ML-r2SCAN+rVV10 predicts that Hg3In2Se5S in R3 has a vibrational zero-point energy of 22.9 meV atom⁻¹.

ML-r2SCAN+U gives Sr$_{2}$CoO$_{3}$ in Immm a vibrational zero-point energy of 47.1 meV atom⁻¹.

ML-r²SCAN gives MgZnGe$_{2}$P$_{4}$ in I$\bar{4}$ a vibrational zero-point energy of 46.3 meV atom⁻¹.

ML-r2SCAN+U gives Na$_{2}$UO$_{2}$(NdO$_{3}$) in Cmcm a vibrational zero-point energy of 49.8 meV atom⁻¹.